| compound | space group | functional | E_f [eV atom⁻¹] |
|---|---|---|---|
| Na6UTe4O18 | P-1 | ML-r²SCAN | -1.77 |